Estimates, from a fitted model

Nd0.7225Ca0.1275Fe4Sb12 (room temperature) — ML-estimated lattice component of the thermal conductivity: 0.72 W/m·K
HoNi0.644Pd0.276Sb (room temperature) — ML-estimated band gap: 0.05 eV